Machine-learning estimates, not calculations

Task: estimate the ML-estimated r²SCAN+rVV10 result for monoclinic Ga₂O₃(100) covered by tetragonal ZnGeAs₂(101).
Answer: work of interfacial separation 0.4 J/m^2

Task: estimate the ML-estimated r²SCAN+rVV10 result for I4/mmm Mn2Au(001) on I4/mmm Ca4Sb2O(001) (remark: this method failed a lab check: work of separation).
Answer: work of interfacial separation 1.3 J/m^2

Q: What does ML-estimated r²SCAN+rVV10 give for a film of Pt₃Sn(111) on ZrO₂(001) (baddeleyite type) (remark: this method failed a lab check: a work of adhesion's change between two substrates)?
A: The work of separation (WoS) is 1.2 J/m^2.

Task: estimate the ML-estimated r²SCAN+rVV10 result for orthorhombic Co₂Si(100) covered by CsCl-type TbZn(110).
Answer: work of interfacial separation 3.8 J/m^2